| Formula | Theory | Remark | W_sep [J m-2] |
|---|---|---|---|
| TiH2(101)/Ba4Sb2O(001) interface | ML-r²SCAN+rVV10 | this method failed a lab check | 0.7 |
| Ni2Si(101)/ScNbO4(110) interface | ML-r²SCAN+rVV10 | this method failed a lab check | 1.3 |